Learned estimates of DFT results for real and hypothetical materials (not first-principles results):

With ML-r2SCAN with hybrid band edges, we obtain for amorphous Ta0.7La0.3O1.89N0.21 on GaN (remark: a learned potential made the glass; this method failed a lab check) a conduction band offset (barrier for electrons) of 1.31 eV. With ML-r2SCAN, we obtain for Rh at infinite dilution in fcc gallium a solution energy relative to the elemental solute of -1.31 eV. Calculations on amorphous Te43Ge29S28 with ML-r2SCAN with HSE06's shift (remark: a learned potential made the glass; this method failed a lab check) yield a predicted Tauc band gap of 0.77 eV. Calculations on the (114) face of Li3Cu3Hg3Ge4Te15 [I-4, no. 82] with ML-r2SCAN yield a surface energy σ of 0.31 J/m². With ML-r2SCAN+rVV10, we obtain for a tetragonal Si3Ge(210) [diamond structure (310)]/cubic ScPtSb(110) stack (remark: this method failed a lab check) a work of interfacial separation of 1.86 J/m². Calculations on the interchange of one V atom and one Ta atom in tantalum vanadium boride (TaVB) [P42/mnm, no. 136] (charge: 0) with ML-r2SCAN yield a close anti-site pair energy of 0.76 eV. With ML-r2SCAN+U and HSE06, we obtain for BaCa7Nb4As4O24 [P-1] a clamped-ion dielectric permittivity ε(∞) of 3.99. Calculations on the (110) surface of TiTc2Te [Fm-3m] with ML-r2SCAN yield a surface energy σ of 1.80 J/m². Calculations on amorphous Co47Fe10Ge27Pt16 with ML-r2SCAN (remark: a learned potential made the glass) yield a dens. of 10.63 g cm⁻³. With ML-r2SCAN, we obtain for the (110) face of Hf-Mo-Mn compound HfMoMn [F-43m, no. 216] a surface energy σ of 2.31 J/m². With ML-r2SCAN, we obtain for a neutral vacant Mn site in Mn-Ir compound Mn7Ir [Immm, no. 71] (Mn-rich growth conditions) an E_f of 1.52 eV. Calculations on amorphous Sr42Si39Mg19 oxynitride with 23% N with ML-r2SCAN (remark: a learned potential made the glass) yield a predicted band gap including tail states of 2.85 eV.